Estimated by a model fitted to DFT

3C-SiC (F-43m), Ta(i) migration, doubly positive; ML-predicted r²SCAN; migration barrier 1.82 eV